Estimates for ideal, clean interfaces

Calculations on Pm-3m Ti3InN(100) on P63/mmc Li3P(0001) with ML-predicted r2SCAN+rVV10 (remark: this method failed a lab check: work of separation) yield a work per unit area to separate the interface into two free surfaces of 1.3 J/m².
Calculations on P6222 NbSi2(10-11) on Pnma SnS(100) with ML-predicted r2SCAN+rVV10 (remark: this method failed a lab check: work of separation) yield a work per unit area to separate the interface into two free surfaces of 1 J/m².
Calculations on TiSi$_2$(001) (Fddd) on a NaYS$_2$(0001) (R$\bar{3}$m) substrate with ML-predicted r2SCAN+rVV10 (remark: this method failed a lab check: work of separation) yield a work per unit area to separate the interface into two free surfaces of 0.3 J/m².
With ML-predicted r2SCAN+rVV10, we obtain for PtP$_2$(100) (Pa$\bar{3}$) on a CoO(100) (Fm$\bar{3}$m) substrate a work per unit area to separate the interface into two free surfaces of 1 J/m².
Calculations on RuAl(100) (Pm$\bar{3}$m) on a Fe$_3$Al$_2$Si$_4$(010) (Cmcm) substrate with ML-predicted r2SCAN+rVV10 yield a work per unit area to separate the interface into two free surfaces of 6.3 J/m².
With ML-predicted r2SCAN+rVV10, we obtain for Nb$_6$C$_5$(11$\bar{1}$) (C2/m) on a SmRh(100) (Pm$\bar{3}$m) substrate a work per unit area to separate the interface into two free surfaces of 3.9 J/m².
Calculations on the Pd(001)/Ta$_2$Si(112) interface with ML-predicted r2SCAN+rVV10 (remark: this method has passed no lab check, and failed one on pairs that react) yield a reversible work per unit area to separate the interface into two free surfaces of 4.5 J/m².
Calculations on PtSn$_2$(111) (Fm$\bar{3}$m) on a CoS$_2$(100) (Pa$\bar{3}$) substrate with ML-predicted r2SCAN+rVV10 yield a work per unit area to separate the interface into two free surfaces of 0.9 J/m².
With ML-predicted r2SCAN+rVV10, we obtain for CaO(100) (Fm$\bar{3}$m) on a Li$_3$Sb(110) (Fm$\bar{3}$m) substrate a work per unit area to separate the interface into two free surfaces of 0.6 J/m².
With ML-predicted r2SCAN+rVV10, we obtain for Pd$_3$Sn(110) (Pm$\bar{3}$m) on a ScGe$_2$(010) (Cmcm) substrate a work per unit area to separate the interface into two free surfaces of 3.7 J/m².
With ML-predicted r2SCAN+rVV10, we obtain for AgMg(110) on N-ended TaN(0001) (tungsten carbide structure) (remark: this method has passed no lab check, and failed one on pairs that react) a reversible work per unit area to separate the interface into two free surfaces of 3.3 J/m².
Calculations on MgTe$_2$(110) (Pa$\bar{3}$) on a SnO$_2$(110) (P4$_2$/mnm) substrate with ML-predicted r2SCAN+rVV10 yield a work per unit area to separate the interface into two free surfaces of 1.5 J/m².
Calculations on NdCd(111) (Pm$\bar{3}$m) on a SrPd$_5$(11$\bar{2}$1) (P6/mmm) substrate with ML-predicted r2SCAN+rVV10 yield a work per unit area to separate the interface into two free surfaces of 3.3 J/m².
With ML-predicted r2SCAN+rVV10, we obtain for Re(10$\bar{1}$1) (P6$_3$/mmc) on a SrCu$_2$O$_2$(100) (I4$_1$/amd) substrate (remark: this method failed a lab check: work of separation) a work per unit area to separate the interface into two free surfaces of 2.2 J/m².
Calculations on Au(110) (Fm$\bar{3}$m) on a Cr$_3$C$_2$(101) (Pnma) substrate with ML-predicted r2SCAN+rVV10 yield a work per unit area to separate the interface into two free surfaces of 3 J/m².
With ML-predicted r2SCAN+rVV10, we obtain for TiN(100) (Fm$\bar{3}$m) on an YSe(100) (Fm$\bar{3}$m) substrate a work per unit area to separate the interface into two free surfaces of 1 J/m².
With ML-predicted r2SCAN+rVV10, we obtain for VTc(111) (Pm$\bar{3}$m) on a Mo$_2$N(001) (I4$_1$/amd) substrate a work per unit area to separate the interface into two free surfaces of 4.2 J/m².
Calculations on TmOI(001) (P4/nmm) on a Ba$_2$MgWO$_6$(110) (Fm$\bar{3}$m) substrate with ML-predicted r2SCAN+rVV10 yield a work per unit area to separate the interface into two free surfaces of 0.3 J/m².
Calculations on Pm-3m BaMoO3(110) on Cmcm NbB(010) with ML-predicted r2SCAN+rVV10 yield a work per unit area to separate the interface into two free surfaces of 2.9 J/m².
With ML-predicted r2SCAN+rVV10, we obtain for the Os(0001)/IrO$_2$(101) interface (remark: this method has passed no lab check, and failed one on pairs that react) a reversible work per unit area to separate the interface into two free surfaces of 3.4 J/m².
Calculations on Na$_3$As(0001) (P6$_3$/mmc) on an InAs(100) (F$\bar{4}$3m) substrate with ML-predicted r2SCAN+rVV10 yield a work per unit area to separate the interface into two free surfaces of 1 J/m².
Calculations on In(101) (I4/mmm) on a Ni$_3$N(10$\bar{1}$1) (P6$_3$22) substrate with ML-predicted r2SCAN+rVV10 yield a work per unit area to separate the interface into two free surfaces of 3.2 J/m².
Calculations on P21/c Pd7Se2(100) on R-3c Al2O3(01-12) with ML-predicted r2SCAN+rVV10 (remark: this method failed a lab check: work of separation) yield a work per unit area to separate the interface into two free surfaces of 1.1 J/m².
Calculations on P6/mmm ThNi2(10-10) on F-43m LuNiSb(100) with ML-predicted r2SCAN+rVV10 (remark: this method failed a lab check: work of separation) yield a work per unit area to separate the interface into two free surfaces of 3.1 J/m².